Machine-learning estimates, not calculations

According to ML-estimated r²SCAN+rVV10, a film of Pb(111) on Ca-terminated CaZrO₃(010) (remark: this method failed a lab check: a work of adhesion's change between two substrates) has an interface separation energy of 0.6 J/m^2. According to ML-estimated r²SCAN+rVV10, P63/mmc Ta4AlC3(0001) on P63/mmc Dy(10-11) has a work of separation per unit area of 3.1 J/m^2. According to ML-estimated r²SCAN+rVV10, a tetragonal MgAs₄(100)/tetragonal BaSrTi₂O₆(110) [perovskite (100)] junction has a work of separation per unit area of 0.7 J/m^2. According to ML-estimated r²SCAN+rVV10, an anti-ThCr2Si2-type Gd₂BiO₂(101)/monoclinic As₂Te₃(001) junction (remark: this method failed a lab check: work of separation) has a work of separation per unit area of 1 J/m^2. At the ML-estimated r²SCAN+rVV10 level, a film of Mo(110) on IrO₂(101) (remark: this method has passed no lab check, and failed one on pairs that react) shows an interface separation energy of 4.9 J/m^2. At the ML-estimated r²SCAN+rVV10 level, a cubic SrZrO₃(100)/rhombohedral Ba₂BiSbO₆(011̄2) junction shows a work of separation per unit area of 1.5 J/m^2. According to ML-estimated r²SCAN+rVV10, a rhombohedral NaBiO₃(0001)/tetragonal ScPO₄(110) junction has a work of separation per unit area of 0.5 J/m^2. At the ML-estimated r²SCAN+rVV10 level, an AlB2-type YSi₂(101̄1)/rhombohedral LiNbO₃(112̄0) junction (remark: this method failed a lab check: work of separation) shows a work of separation per unit area of 1.1 J/m^2. At the ML-estimated r²SCAN+rVV10 level, a hexagonal Zr(101̄0)/orthorhombic AlInN₂(110) [wurtzite (10-10)] junction (remark: this method failed a lab check: work of separation) shows a work of separation per unit area of 3.8 J/m^2. According to ML-estimated r²SCAN+rVV10, a tetragonal AlGaAs₂(001) [zincblende (100)]/Ruddlesden-Popper Ca₃Ti₂O₇(100) junction has a work of separation per unit area of 1.2 J/m^2. According to ML-estimated r²SCAN+rVV10, an orthorhombic ScGe₂(001)/cubic La(100) junction has a work of separation per unit area of 2.4 J/m^2. According to ML-estimated r²SCAN+rVV10, a hexagonal Mo₂GaC(0001)/orthorhombic Ru₅Si₃(010) junction has a work of separation per unit area of 5.3 J/m^2. At the ML-estimated r²SCAN+rVV10 level, a cubic PbTe(100)/tetragonal CaO₂(001) junction shows a work of separation per unit area of 0.4 J/m^2. According to ML-estimated r²SCAN+rVV10, a cubic MgPd(110)/tetragonal Ni₃P(110) junction has a work of separation per unit area of 2.5 J/m^2. At the ML-estimated r²SCAN+rVV10 level, P63mc Ru7B3(10-10) on Pnma Ni2Si(100) shows a work of separation per unit area of 4.4 J/m^2. At the ML-estimated r²SCAN+rVV10 level, a cementite-type Cr₃C(001)/monoclinic TaAs₂(201̄) junction shows a work of separation per unit area of 4 J/m^2.